Machine-learning estimates, not calculations

compound	case	theory	result
crystalline InGaZnO4, with Ga and Zn ordered in rows	Sn substituting for Ga immediately neighbouring a single Ge atom replacing In	surrogate HSE06	pair binding energy for a Fermi level at the valence band's top -0.29 eV
B4 ZnO	nearest-neighbor pair of interstitial Cu and Nb at a Zn site	ML-predicted HSE06	complex binding energy, Nb_Zn(+2) + Cu_i(+1) → Nb_Zn–Cu_i(+3) -0.82 eV